Surrogate-model predictions

We ran ML-estimated r²SCAN on S_{i} migration in GaN (q=-2) and found that its migration barrier is 1.27 eV.
We ran ML-estimated HSE06 on Ge on B's site next to S on N's site in h-BN (P63/mmc) (remark: shallow levels aren't counted) and found that its charge-state transition level (-1/0) referenced to the VBM is 5.48 eV.